amorphous Al0.73Si0.17Te0.1O1.635 by ML-r²SCAN with HSE06's shift (remark: a learned potential made the glass; this method failed a lab check) => estimated Tauc gap 4.76 eV
amorphous Si0.16S0.84 by ML-r²SCAN with HSE06's shift (remark: a learned potential made the glass; this method failed a lab check) => estimated Tauc gap 2.63 eV
amorphous hafnium titanium oxynitride (Ti/(Hf+Ti) = 0.18, N/(N+O) = 0.5) by ML-r²SCAN with HSE06's shift (remark: a learned potential made the glass; this method failed a lab check) => estimated Tauc gap 3.04 eV
amorphous scandium hafnium oxynitride (Hf/(Sc+Hf) = 0.5, N/(N+O) = 0.5) by ML-r²SCAN with HSE06's shift (remark: a learned potential made the glass; this method failed a lab check) => estimated Tauc gap 3.24 eV
amorphous Te40Ti25Al20Si15 oxide by ML-r²SCAN with HSE06's shift (remark: a learned potential made the glass; this method failed a lab check) => estimated Tauc gap 3.85 eV
amorphous Ge0.46Si0.24S0.3 by ML-r²SCAN with HSE06's shift (remark: a learned potential made the glass; this method failed a lab check) => estimated Tauc gap 0.91 eV
amorphous Hf0.58La0.42O1.79 by ML-r²SCAN with HSE06's shift (remark: a learned potential made the glass; this method failed a lab check) => estimated Tauc gap 5.44 eV
amorphous In0.69Sb0.11P0.2 by ML-r²SCAN with HSE06's shift (remark: a learned potential made the glass; this method failed a lab check) => estimated Tauc gap 0.51 eV
amorphous Ge53Sb7Se40 by ML-r²SCAN with HSE06's shift (remark: a learned potential made the glass; this method failed a lab check) => estimated Tauc gap 0.57 eV
amorphous Zr0.63La0.31Ba0.06O1.785 by ML-r²SCAN with HSE06's shift (remark: a learned potential made the glass; this method failed a lab check) => estimated Tauc gap 5.21 eV
amorphous Nb82La18 oxide by ML-r²SCAN with HSE06's shift (remark: a learned potential made the glass; this method failed a lab check) => estimated Tauc gap 4.27 eV
amorphous Zr0.44Zn0.39Ga0.17O1.525 by ML-r²SCAN with HSE06's shift (remark: a learned potential made the glass; this method failed a lab check) => estimated Tauc gap 4.56 eV